Estimated by a model fitted to DFT

{"formula": "CsAuCl3 (112) (I4/mmm) covered by YAlO3 (100) (Pnma)", "xc": "ML-r2SCAN+rVV10", "work of interfacial separation [J/m2]": 0.62}